hexagonal MgSe (magnesium selenide) [P6_3mc], (10-12) surface plane
functional: ML-r2SCAN+rVV10
surface energy per unit area: 0.72 J m⁻²